# Output of a DFT surrogate for materials that may not exist

We ran ML-DFT (r2SCAN) on AuSb2Se in C2/m and found that its dip reflectivity R_dip is 77.8 %.